Machine-learning estimates, not calculations

Fm-3m Al(110)/P4/nmm TmOI(001); ML-r2SCAN+rVV10 (remark: this method failed a lab check: work of separation); work of separation: 0.37 J/m²
interface between Rh(111) and YVO4(100); ML-r2SCAN+rVV10 (remark: this method failed a lab check: a work of adhesion's change between two substrates); work of separation: 1.11 J/m²